# Values estimated by a neural network for known or invented materials (not calculations)

Task: estimate the ML-HSE06+SOC result for GaAs0.9375P0.0625/In0.0625Al0.6875Ga0.25As on GaAs(001) (remark: this method failed a lab check).
Answer: conduction band offset of In0.0625Al0.6875Ga0.25As with respect to GaAs0.9375P0.0625 0.22 eV

Q: What does ML-HSE06 give for a-Si0.38Ti0.31Ta0.24Y0.07O1.365N0.48 (remark: a learned potential made the glass)?
A: The estimated Eg including tail states is 3.27 eV.

Q: What does ML-r²SCAN give for the (10-10) surface of AgTaO3 [P63mc]?
A: The surface energy is 0.87 J/m^2.

Task: estimate the ML-r²SCAN result for In3Rh4Y (01-12) [#166].
Answer: surface energy 1.49 J/m^2

Task: estimate the ML-HSE06 result for Ag3ScP2S8 (11-1) [#15] (from the bulk band edges).
Answer: E_vac − E_VBM 6.37 eV

Task: estimate the ML-r2SCAN+rVV10 result for Ge3Te2Se [#156].
Answer: CBM effective mass 0.206 m_0

Task: estimate the ML-r2SCAN+rVV10 result for In3AgSe5 (011) [#1].
Answer: E_vac − E_VBM 5.88 eV

Task: estimate the ML-r2SCAN+rVV10 result for a neutral V_H center in C22H24N4NiO8 [#2] (H-rich).
Answer: formation energy 1.90 eV

Q: What does ML-PBEsol+SOC give for Al2Te3Pd10 [#26]?
A: The ρ(300 K) is 64 μΩ·cm.

Task: estimate the ML-r2SCAN+rVV10 result for Nb2BaK2O7 [#139].
Answer: CBM effective mass 0.49 m_0

Task: estimate the ML-r²SCAN result for Ga2ZnAg6 [#12].
Answer: shear modulus of elasticity 22.2 GPa

Q: What does ML-HSE06+SOC give for the InxGa1−xAs (x = 0.5625)–GaSb heterointerface grown on InP(001) (remark: this method failed a lab check)?
A: The conduction band offset of GaSb with respect to In0.5625Ga0.4375As is 0.89 eV.